Estimated by a model fitted to DFT

| Crystal | Space group | Case | Theory | Remark | Result |
|---|---|---|---|---|---|
| tetragonal GeO2 | - | Ca replacing a Ge atom paired with Sb in place of one Ge atom | surrogate HSE06 | shallow levels aren't counted | transition level above valence band (0/-1) 0.96 eV |
| C | Fd-3m | interstitial Na adjacent to one Bi atom in place of a host C atom | ML-HSE06 | shallow levels aren't counted | transition level for 0/-1 relative to the VBM 5.27 eV |
| InGaZnO4 | P2/m | Sr on the Ga site beside Ag on the In site, an ordered alloy | estimated HSE06 | - | binding energy (positive if they attract) (Fermi level at the valence band's top) 0.28 eV |
| rhombohedral perovskite LaAlO3 | - | Sc at a site normally held by La with Li occupying one La site as its nearest neighbour | ML-predicted HSE06 | shallow levels aren't counted | location of ε(+2/+1) above the valence band edge 0.19 eV |
| w-AlN | - | Re on Al's site next to interstitial C | surrogate HSE06 | shallow levels aren't counted | transition level above valence band (+4/+3) 0.28 eV |
| HfSiO4 | I41/amd | W migration by the interstitial mechanism, zircon-type, charge +3 | estimated r2SCAN | - | energy barrier for diffusion (excluding formation) 1 eV |
| wurtzite GaN | - | lutetium replacing a gallium atom beside chlorine on the nitrogen site | ML-predicted HSE06 | - | pair binding energy for a Fermi level at the conduction band's bottom 0.15 eV |
| Ge | Fd-3m | migration of interstitial K, diamond-cubic, charge +1 | surrogate r2SCAN | - | migration enthalpy 1.29 eV |
| low quartz (SiO2) | - | first-neighbour pair formed by Zr occupying one Si site and Se substituting for O | estimated HSE06 | - | binding energy (positive if they attract) (between neutral defects) 0.14 eV |
| 4H-SiC | - | O substituting for C as a nearest neighbour of an interstitial Cu atom | ML-HSE06 | - | binding energy (positive if they attract) (O_C(0) + Cu_i(+1) → O_C–Cu_i(+1)) 1.72 eV |
| monoclinic HfO2 | P21/c | interstitial C next to interstitial Fe | surrogate HSE06 | - | binding energy (positive if they attract) (Fermi level at the host's own trapped hole's level) -2.76 eV |
| monoclinic ZrO2 | - | nearest-neighbor pair of a vacant Zr site and Ag replacing a Zr atom | ML-estimated HSE06 | - | pair binding energy for a Fermi level at the host's own trapped hole's level 0.73 eV |
| monoclinic Ga2O3 | - | Fe_Ga-C_i pair | ML-predicted HSE06 | - | binding energy for E_F pinned at the host's own trapped hole's level -0.33 eV |
| zinc-blende SiGe | - | Zn_Ge-V_Ge pair, an ordered alloy | surrogate HSE06 | - | binding energy (positive if they attract) (Zn_Ge(-2) + v_Ge(0) + h⁺ → Zn_Ge–v_Ge(-1)) 0.89 eV |
| In0.5Ga0.5As, with In and Ga in alternate (001) planes (the real alloy is mostly random) | - | Si_In-Y_Ga complex | estimated HSE06 | - | energy gain upon Si_In(+1) + Y_Ga(0) → Si_In–Y_Ga(+1) 0.17 eV |
| WSe2 | P63/mmc | diffusing Br interstitials in the +1 charge state, bulk 2H | surrogate r2SCAN | - | long-range migration barrier 0.88 eV |